# Neural-network predictions

chalcopyrite AgGaTe2, N on the Te site (NTe) by ML-r2SCAN+rVV10 with HSE06 band edges (remark: further charges may be stable) -> (0/1-) charge transition level above the VBM 0.02 eV
cubic SrCa7(111) slab [Fm-3m] by ML-r2SCAN -> electron work function 2.97 eV
monoclinic NiNbS4 [P2/c] by ML-r2SCAN+rVV10 -> E_form -0.75 eV atom⁻¹
Cr (110) deposited on CaF2 (111) by ML-r2SCAN+rVV10 with HSE06 band edges -> n-SBH 3.03 eV